Estimated by a model fitted to DFT

crystal	system	method	remark	result
diamond (C)	Al_C-Ti_C complex	estimated HSE06	-	reaction energy gain for Al_C(0) + Ti_C(0) → Al_C–Ti_C(0) 1.54 eV
β-Ga2O3	sulfur replacing an oxygen atom beside molybdenum in place of one gallium atom	ML-estimated HSE06	shallow levels aren't counted	ε(+6/+5) referenced to the valence band edge 0.48 eV